Task: estimate the ML-r2SCAN+rVV10 result for the AcBr3(11-20)/rhombohedral InSe(0001) interface (remark: this method failed a lab check).
Answer: W_sep 0.1 J m-2